Rough figures, taken from calculations and perturbed at random.

The approximate r²SCAN functional places the upper-bound estimate of the three-dimensional migration energy barrier for B diffusing interstitially in zircon-type ZrSiO4 (q=+3) at about 2.8 eV.
Property: upper bound on the migration barrier in the (0 0 1) plane; system: Cl migration by the vacancy mechanism in Ga2O3 (C2/m, β-phase, on O's site, paired with a vacancy of O, charge +1); approximate r²SCAN value: about 3.9 eV.
With exchange and correlation described by approximate r²SCAN, the upper bound on the migration barrier in the (1 0 0) plane for Br diffusing interstitially in β-Ga2O3 (q=-1) (remark: In r2SCAN a form with the displaced host atom further from the guest, or the host further rearranged, lies up to 0.2 eV below the lowest compact form) is about 3.3 eV.
The upper-bound estimate of the three-dimensional migration energy barrier obtained with approximate r²SCAN for H diffusing interstitially in 4H-SiC (q=-1) is about 2.8 eV.
Within approximate r²SCAN, the upper-bound estimate of the three-dimensional migration energy barrier for Br diffusing interstitially in zircon-type ZrSiO4 (q=-1) (remark: In r2SCAN a form with the displaced host atom further from the guest, or the host further rearranged, lies up to 1.1 eV below the lowest compact form) comes to about 1.3 eV.
The upper-bound estimate of the three-dimensional migration energy barrier for Ni diffusing interstitially in wurtzite BeO (q=0), according to approximate r²SCAN, is about 1.18 eV.
The approximate r²SCAN functional places the upper-bound estimate of the three-dimensional migration energy barrier for B diffusing interstitially in ordered ferroelectric ZrHfO4 (q=-1) at 2.72 eV.
The approximate r²SCAN number for the upper-bound estimate of the three-dimensional migration energy barrier of Si migration by the vacancy mechanism in Al2O3 (C2/m, θ-phase, on Al's site, paired with a vacancy of Al, charge -2) is about 3.75 eV.
If you need the upper-bound estimate of the three-dimensional migration energy barrier for Mn migration by the interstitial mechanism in Al2O3 (C2/m, θ-phase, charge +2, unpaired electrons: 5), approximate r²SCAN gives about 2.15 eV.
Method: approximate r²SCAN; property: upper-bound estimate of the three-dimensional migration energy barrier; structure: Ca diffusing interstitially in rutile GeO2 (q=+2); value: 1.0 eV.
The entry for As diffusing interstitially in ordered ferroelectric ZrHfO4 (q=-1) records the approximate r²SCAN upper-bound estimate of the three-dimensional migration energy barrier as about 2.1 eV.
The predicted upper-bound estimate of the three-dimensional migration energy barrier for Ag diffusing interstitially in zircon-type HfSiO4 (q=+1), using approximate r²SCAN, is about 3.0 eV.
The upper-bound estimate of the three-dimensional migration energy barrier for vacancy-assisted diffusion of substitutional B on C sites in 4H-SiC (q=+1), according to approximate r²SCAN, is 6.3 eV.
As for Ta diffusing interstitially in β-Ga2O3 (q=+5) (remark: In r2SCAN a form with the displaced host atom further from the guest, or the host further rearranged, lies up to 0.3 eV below the lowest compact form; The r2SCAN search in 240 sites also met a path whose top is at only about 1.6 eV), the upper bound on the migration barrier in the (0 0 1) plane with approximate r²SCAN comes out at 2.2 eV.
Modelling Hf migration by the interstitial mechanism in SiC (P63mc, 4H, charge +4) with approximate r²SCAN, one finds that the upper-bound estimate of the three-dimensional migration energy barrier is 3.56 eV.
Using approximate r²SCAN, we find that the upper-bound estimate of the three-dimensional migration energy barrier for K diffusing interstitially in θ-Al2O3 (q=+1) is 3.08 eV.
